Surrogate-model predictions for known or invented materials.

Q: What does ML-HSE06 give for Sr3Ga2I3Br9 in P-1?
A: The predicted direct gap Eg,dir with spin-orbit coupling included is 3.88 eV.